Read every value below as a machine-learned estimate of what the stated method would give, not as a calculation or measurement. Some random noise has been added.

The binding energy (positive if bound) for neutral pair from neutral constituents that ML-estimated HSE06 assigns to the Ti(i)–V(In) pair in CuAu-I ordered In0.5Ga0.5As (P-4m2, No. 115, modeled as an ordered alloy) is 3.5 eV.
For Ag on Al's site next to interstitial W in α-Al2O3 (R-3c), the binding energy (neutral defects, energy cost of separating the pair) at the ML-estimated HSE06 level of theory is 6.90 eV.
Based on ML-estimated HSE06, the E_bind (isolated defects minus complex) for neutral defects for an oxygen-site vacancy paired with an iron substitutional on yttrium (V_O–Fe_Y) in C-type yttrium oxide is estimated at 1.8 eV.
ML-estimated HSE06 predicts the binding energy Eb for neutral pair from neutral constituents (positive = bound) for a Bi_{O}-Re_{Zn} pair in monoclinic InGaZnO₄ (IGZO) (P2/m, No. 10, ordered alloy structure) to be about 1.51 eV.
The binding energy for neutral pair from neutral constituents (positive if bound) obtained with ML-estimated HSE06 for a defect pair of a substitutional silver impurity at the copper site and an oxygen vacancy (Ag$_{\mathrm{Cu}}$–V$_{\mathrm{O}}$) in cuprite (Cu$_{2}$O) is 0.2 eV.
For an adsorbed Mn atom and As on the Se sublattice side by side in ML WSe2, ML-estimated HSE06 gives the binding energy (drop in energy from two distant neutral defects to one neutral pair) as 1.81 eV.
With exchange and correlation described by ML-estimated HSE06, the E_bind (positive if bound) for neutral defects for the complex formed by the vanadium interstitial and the C interstitial in anatase titanium dioxide (I4_1/amd) is 2.37 eV.
In this work, the association energy (energy cost of separating the pair) for neutral pair from neutral constituents for the vacancy-yttrium pair (Vac_O–Y_Al) in alpha-alumina at the ML-estimated HSE06 level is 0.49 eV.
The ML-estimated HSE06 prediction for the binding energy (positive if they attract) (between neutral defects) of an arsenic–copper defect pair (As_O–Cu_i) in tetragonal O3SrTi (I4/mcm) is 3.2 eV.
When As_{Se}–Scᵢ in ZnSe is treated with ML-estimated HSE06, the E_bind (positive means attraction) for neutral defects is 2.9 eV.
The ML-estimated HSE06 functional places the binding energy E$_b$ (isolated defects minus complex) for neutral pair from neutral constituents for a complex of As at the Sc position and the Li interstitial ($\mathrm{As_{Sc}}$–$\mathrm{Li_{i}}$) in C-type Sc$_2$O$_3$ at 1.2 eV.
For reference, the ML-estimated HSE06 binding energy (positive if they attract) (between neutral defects) for Nb in an interstitial position next to Na incorporated on the In sublattice (Nb_i–Na_In) in zinc-blende InP is 2.56 eV.
